Machine-learning estimates, not calculations

cubic LaS(100)/tetragonal Cu₂ZnSiTe₄(001) by estimated r²SCAN+rVV10 (remark: this method failed a lab check: work of separation) → work of separation 1.08 J/m²
cubic LuPd(110)/orthorhombic MoP₂(111) by estimated r²SCAN+rVV10 → work of separation 2.81 J/m²
InSe(0001) [P6̄m2]/trigonal MgBr₂(0001) by estimated r²SCAN+rVV10 → work of separation 0.17 J/m²
NaCl-type HgPo(110)/monoclinic LaTaO₄(100) by estimated r²SCAN+rVV10 (remark: this method failed a lab check: work of separation) → work of separation 0.45 J/m²
Pu2C3-type Y₂C₃(100)/cubic NdSe(100) by estimated r²SCAN+rVV10 → work of separation 1.3 J/m²
CuAu(101) on Ta-ended TaN(0001) (tungsten carbide structure) by estimated r²SCAN+rVV10 (remark: this method has passed no lab check, and failed one on pairs that react) → work of separation 4.3 J/m²
half-Heusler YPtSb(110)/cubic BeS(110) by estimated r²SCAN+rVV10 → work of separation 0.87 J/m²
face-centered cubic Pd(111)/cubic Fe(110) by estimated r²SCAN+rVV10 → work of separation 4.44 J/m²
cubic Ge(110)/hexagonal LaSeF(101̄0) by estimated r²SCAN+rVV10 → work of separation 0.53 J/m²
hexagonal MoS₂(0001)/monoclinic YTaO₄(001) by estimated r²SCAN+rVV10 → work of separation 0.32 J/m²
tetragonal CrO₂(110)/tetragonal V₃B₂(100) by estimated r²SCAN+rVV10 → work of separation 4.15 J/m²
tetragonal Y₂BiO₂(101)/cubic AlAs(110) by estimated r²SCAN+rVV10 (remark: this method failed a lab check: work of separation) → work of separation 1.05 J/m²
hexagonal MoP(101̄0)/B32 LiGa(111) by estimated r²SCAN+rVV10 → work of separation 1.45 J/m²
trigonal Ag₂F(101̄0)/tetragonal CoPt(100) by estimated r²SCAN+rVV10 → work of separation 2.17 J/m²
P63/mmc TaS2(0001) on I-42d CuAlTe2(110) by estimated r²SCAN+rVV10 (remark: this method failed a lab check: work of separation) → work of separation 0.25 J/m²
hexagonal NbB₂(0001)/hexagonal GaN(0001)A by estimated r²SCAN+rVV10 (remark: this method failed a lab check: work of separation) → work of separation 4.34 J/m²
hexagonal Zr(101̄1)/rhombohedral CaMgC₂O₆(213̄4) by estimated r²SCAN+rVV10 (remark: this method failed a lab check: work of separation) → work of separation 1.23 J/m²
body-centered cubic Nb(110)/MgCu2-type NdPt₂(111) by estimated r²SCAN+rVV10 → work of separation 3.54 J/m²
tetragonal BaWO₄(112)/tetragonal BiOCl(001) by estimated r²SCAN+rVV10 → work of separation 0.44 J/m²
orthorhombic Pd₂B(101)/hexagonal K₃As(101̄0) by estimated r²SCAN+rVV10 (remark: this method failed a lab check: work of separation) → work of separation 1.2 J/m²
Na(110) bonded to ζ-Fe2N-type Mo₂C(110) by estimated r²SCAN+rVV10 (remark: this method has passed no lab check, and failed one on pairs that react) → work of separation 1.38 J/m²
trigonal Ti₂O(011̄1)/hexagonal SrPd₅(101̄0) by estimated r²SCAN+rVV10 → work of separation 4.12 J/m²
tetragonal MoO₂(100)/B2 ThTe(110) by estimated r²SCAN+rVV10 → work of separation 2.18 J/m²
cubic ScPt(110)/rhombohedral Al₂O₃(0001) by estimated r²SCAN+rVV10 (remark: this method failed a lab check: work of separation) → work of separation 1.93 J/m²